Estimates for ideal, clean interfaces

| crystal | theory | remark | work of separation [J/m^2] |
|---|---|---|---|
| cubic LaZn(111) on a rhombohedral nickel carbide (10-14) substrate | ML-estimated r²SCAN+rVV10 | - | 3.48 |
| cubic ZrMo2(100) on a tetragonal strontium orthotitanate (001) substrate | ML-estimated r²SCAN+rVV10 | this method failed a lab check: work of separation | 1.88 |
| P3221 SiO2(10-11) on P212121 ZnO2H2(001) | ML-estimated r²SCAN+rVV10 | - | 2.31 |
| hexagonal magnesium telluride (10-10) on a trigonal Ag2BaS2(0001) substrate | ML-estimated r²SCAN+rVV10 | - | 0.77 |
| stannite Cu2CdGeTe4(001) on a cubic aluminum arsenide (100) substrate | ML-estimated r²SCAN+rVV10 | - | 0.93 |
| fcc gold(110) on a tetragonal tribarium silicate (001) substrate | ML-estimated r²SCAN+rVV10 | this method failed a lab check: work of separation | 0.92 |
| Pm-3m AuZn(100) on Im-3m W(111) | ML-estimated r²SCAN+rVV10 | - | 3.77 |
| Pm-3m LaAlO3(110) on Pnma GaO2H(100) | ML-estimated r²SCAN+rVV10 | - | 1.31 |
| P63/mmc AlTi4N3(0001) on Pm-3m SrMnO3(111) | ML-estimated r²SCAN+rVV10 | this method failed a lab check: work of separation | 4.69 |
| Fm-3m Co2FeAl(100) on P-43m Cu3VSe4(100) | ML-estimated r²SCAN+rVV10 | this method failed a lab check: work of separation | 1.7 |
| trigonal Ti6O(10-10) on a rock-salt protactinium nitride (100) substrate | ML-estimated r²SCAN+rVV10 | - | 3.88 |
| Fm-3m InTe(111) on Pm-3m PrMg(110) | ML-estimated r²SCAN+rVV10 | - | 1.77 |